Estimated by a model fitted to DFT

* P6/mmm NbB2(11-20) on Cmcm InPO4(011): surrogate r2SCAN+rVV10 (remark: this method failed a lab check: work of separation) W$_{sep}$ 1.47 J/m2
* Rh(001) on MgO(001) (rock salt structure): surrogate r2SCAN+rVV10 (remark: this method failed a lab check: a work of adhesion's change between two substrates) W$_{sep}$ 1.18 J/m2